Surrogate-model predictions

compound  symmetry  system  theory  result
fluorite-type NiSi2  -  vacancy-assisted K on Si sites (with V_Si)  ML-r2SCAN  activation energy for migration 1.93 eV
tetragonal ZrO2  -  Co interstitial in the +1 charge state  ML-estimated HSE06  migration barrier 2.04 eV
fcc Cu  -  Br_Cu with a neighbouring V_Cu  ML-estimated r2SCAN  hopping barrier for long-range diffusion 0.83 eV
SiC  P63mc  As substituting C and migrating via a C vacancy [-1], 4H  ML-estimated r2SCAN  kinetic barrier to long-range diffusion 3.8 eV